compound & symmetry & case & functional & remark & result \\
\hline
TaVMoP4W & Pmc21 & - & ML-r2SCAN meta-GGA & - & K0 195 GPa \\
Zn6SnBi (101) & I4/mmm & - & ML-BEEF-vdW, on RPBE's structures & - & BEEF-vdW sulfur adsorption energy E_ads -0.60 eV \\
CdZn4S5 (100) & Imm2 & from the bulk band edges & ML-HSE06 hybrid DFT & - & valence band maximum below the vacuum level 6.63 eV \\
stack with a mixed oxide of tin (75%) and calcium (25%) between amorphous SiO2 and amorphous HfO2 & - & - & ML-r2SCAN meta-GGA & a learned potential made the glass; this method failed a lab check; the HfO2 is largely crystalline & threshold voltage shift ΔVth -0.253 V \\
ZrSiSn2Te7Se4 & P1 & - & ML-r2SCAN+rVV10 & - & hole effective mass mh* 0.73 m₀ \\
RbBiNb4O12 & R3 & Bi self-interstitial (Bi_{i}), at the defect's most favorable μ limit & ML-r2SCAN with HSE06 band edges & further charges may be stable & formation energy with the Fermi level at midgap -0.11 eV \\
Sr3Au2Ga4 & C2/m & - & ML-r2SCAN meta-GGA & - & shear modulus G 25.8 GPa \\
CsGa(SeO3)2 & C2/m & - & ML-r2SCAN meta-GGA & - & ε_elec from r2SCAN 2.99 \\
LiCa2NS & P4/mmm & - & ML-HSE06 hybrid DFT & - & predicted band gap 1.80 eV \\
H-terminated diamond(110)/NbCr2 interface & - & - & ML-r2SCAN with HSE06 band edges & this method failed a lab check & n-type SBH 4.51 eV \\
Tl(10-10)–1L-WSSe (Se side down) interface & - & - & ML-r2SCAN+rVV10 with HSE06 band edges & this method failed a lab check & n-type SBH 0.59 eV \\
Sn2GeO6 & P21/c & - & ML-r2SCAN0 & - & static dielectric constant 11.7 \\
Cu2SiS3 & Cmc2_1 & Cu and Si on each other's sites, charge: 0 & ML-r2SCAN meta-GGA & - & formation energy of a pair of neighbouring anti-site defects 2.40 eV \\
Th(AsO4)Br (20-3) & C2/m & - & ML-r2SCAN+rVV10 & - & valence band maximum below the vacuum level 7.47 eV \\
In0.75Ga0.25As/In0.875Ga0.125As0.8125P0.1875 on In0.25Al0.75As(001) & - & - & ML-HSE06 with spin–orbit coupling & this method failed a lab check & barrier height for electrons going from the first layer to the second layer 0.05 eV \\
YNi2Ga & P6_3/mmc & - & ML-r2SCAN+rVV10 & - & predicted band gap 0.00 eV \\